Estimates, from a fitted model

For each compound: ML-estimated lattice parameter a [nm]; ML-estimated thermal conductivity κ [W/(cm K)]; ML-estimated Debye temperature θ_D [K]; ML-estimated highest zone-centre phonon frequency [cm^-1]
CFeMn2 (space group P63/mmc): 0.344 0.095 488 634
SiAs2O7 (space group P63, hexagonal): 0.614 0.085 534 1052
ZnH6C4N3 (space group I-42d): 1.13 0.0233 303 3293
Sc0.8Ta0.2Co2 (space group Fd-3m, cubic): 0.71 0.148 384 333
BaLiAsO4 (space group P31c): 0.569 0.0247 359 901
Sc2Co12As7 (space group P-6, hexagonal): 0.91 0.0251 383 336
Zr2SnCl3 (space group P-4m2, tetragonal): 0.412 0.063 263 288
SiOsFe2 (space group Fm-3m): 0.586 0.170 404 327
YbPdSi (space group P-6m2, hexagonal): 0.569 0.149 234 317
Mn2.079Co0.891Fe0.3Ge (space group P63/mmc, hexagonal): 0.554 0.059 424 298
BaSn2Ir2 (space group I4/mmm): 0.451 0.160 209 211
MgCu2Pt2 (space group P-3m1): 0.388 1.02 284 281
Zn3S3ClO3F3 (space group P63/m, hexagonal): 0.70 0.0160 284 933
CaZn0.95V0.05F4 (space group I41/a, tetragonal): 0.559 0.0246 326 483
KSm(WO4)2 (space group I41/a): 0.546 0.0265 305 917
Ba17Sc3O7 (space group P42/ncm, tetragonal): 0.84 0.0103 122 261